Machine-learning estimates for possibly hypothetical materials (not first-principles results):

## MgCu$_{2}$SnW$_{3}$S$_{16}$ [I$\bar{4}$2m, no. 121], for T = 300 K
ML-r2SCAN+rVV10 results
4ph percentage of the scattering rate of heat-carrying modes: 12.1

## Ba$_{8}$La$_{8}$CoRuN$_{8}$ [I$\bar{4}$m2, no. 119]
ML-r2SCAN+rVV10 results
absorptive part of the interband relative permittivity at 3 eV: 6.85

## TcAg$_{4}$PdBr$_{4}$F$_{10}$ [Pm, no. 6]
ML-r²SCAN results
density of electronic states at ε$_{F}$: 0.200 per eV per atom

## Sr$_{2}$ZnSi$_{3}$ [Fmmm, no. 69]
ML-r²SCAN results
electrical resistivity times electron MFP: 23.6 ×10⁻¹⁶ Ω m²

## Y$_{3}$Co$_{2}$Zn$_{4}$ [C2/m, no. 12]
ML-r²SCAN results
cohesive energy of the solid: 3.30 eV/atom

## Ca$_{3}$IrFe$_{6}$ [P2$_{1}$/c, no. 14]
ML-r²SCAN results
vibrational free energy at 600 K: -155 meV atom⁻¹

## Ir$_{3}$Si (001) (I4/mcm) deposited on Al (100) (Fm$\bar{3}$m)
ML-r2SCAN+rVV10 results
interfacial contact potential: 1.04 eV

## NaMo$_{2}$O$_{2}$Cl$_{6}$ [C2/m, no. 12]
ML-r2SCAN+U results
spin polarization ratio at the Fermi level: 88 %

## Tb2Ti2Al4Pd3O19 [R3m], Cl on O's site, in the growth that favours it most
ML-r2SCAN with HSE06 band edges results
remark: further charges may be stable
energy of formation for net charge 0 with the electron chemical potential at the VBM: 2.97 eV

## Ti$_{2}$NiAuN [I4mm, no. 107]
ML-r²SCAN results
estimated E$_{g}$^SOC: 0.00 eV

## GaV4O8 [Cm]
ML-r2SCAN+U results
C13: 127 GPa

## Tb$_{3}$Cu$_{4}$Ge$_{4}$ [Immm, no. 71]
ML-r²SCAN results
C33: 218 GPa

## Ra(N$_{3}$)F [P2$_{1}$/m, no. 11]
ML-r2SCAN shifted to the HSE06 gap results
direct-transition absorption onset at α = 1 × 10⁴ cm⁻¹: 5.87 eV

## Ca6V10In2Sn3Ir9 [P4/mmm]
ML-r²SCAN results
R(550 nm): 51.1 %

## BaCrZnAl$_{2}$ [P4/nmm, no. 129]
ML-r²SCAN results
small-sphere absorption in water over the 700–1350 nm range: 5.42 μm²/μm³

## CdTe (110) (F$\bar{4}$3m) deposited on RbO (011) (Immm)
ML-r2SCAN+rVV10 results
shortest film–substrate distance: 3.60 Å

## V$_{2}$OF$_{8}$ [P1, no. 1]
ML-r2SCAN+U+rVV10 results
fractional change in magnetic moment per fractional change in volume: 0.01

## PrSc$_{2}$O$_{4}$I [P4/mmm, no. 123]
ML-r²SCAN results
universal anisotropy index A^U: 3.6

## V$_{5}$Ni$_{2}$P$_{4}$Pd$_{2}$ [Cmmm, no. 65]
ML-r²SCAN results
real part of the dielectric function at 633 nm: 0.7

## Np$_{3}$AsO$_{4}$F$_{12}$ [Pm$\bar{3}$m, no. 221]
ML-r²SCAN results
r2SCAN band gap without spin-orbit coupling: 0.95 eV

## InAlSb$_{2}$ [P$\bar{4}$m2, no. 115], $\mathrm{Sb_{Al}}$, in the growth regime where the defect forms most readily
ML-r2SCAN+rVV10 with HSE06 band edges results
remark: further charges may be stable
energy of formation for net charge +1 with the electron chemical potential at the VBM: 0.78 eV

## VIr$_{3}$ (110) (Pm$\bar{3}$m) deposited on LuPd (100) (Pm$\bar{3}$m)
ML-r2SCAN+rVV10 results
interfacial contact potential: 0.73 eV

## Ga(010) on ThO2(110) (fluorite structure)
ML-r2SCAN+rVV10 results
remark: this method failed a lab check
adhesion energy W$_{ad}$ (capped at twice the metal's surface energy): 0.97 J m⁻²

## C$_{8}$H$_{12}$F$_{3}$N$_{5}$Os [C2/c, no. 15]
ML-HSE06 results
estimated E$_{g}$^dir (with SOC): 3.74 eV